Estimates, from a fitted model

Bear in mind that Br4 Ca1 K3 N1 O3 has an ML-estimated Debye temperature of 166 kelvin. Bear in mind that NaSrVO4 has an ML-estimated low-frequency dielectric constant of 15. Bear in mind that (H3O)LiTeO4 has an ML-estimated direct gap of 4.89 eV. Bear in mind that Cl6 Na2 Pb1 has an ML-estimated highest phonon frequency of 265 wavenumbers. Bear in mind that GeBeAs2 has an ML-estimated high-frequency permittivity of 9.7. Bear in mind that Fe3P0.1S0.9 has an ML-estimated compression modulus of 137 gigapascals. Bear in mind that Hf1 N1 Zr1 has an ML-estimated hardness of 7.1 GPa. Bear in mind that C1 Ge1 Mn2 has an ML-estimated Debye temperature of 589 kelvin. Bear in mind that Na2.88Ni0.12Sb (P6_3/mmc) has an ML-estimated high-frequency permittivity of 8.3. Bear in mind that Ga1 Ge1 H1 Sr1 has an ML-estimated highest phonon frequency of 1127 wavenumbers. Bear in mind that Ce2 P6 Rh21 (Fm-3m) has an ML-estimated lattice parameter a of 9.1 Å. Bear in mind that Li2Na0.1C0.9O3 has an ML-estimated Debye temperature of 578 kelvin.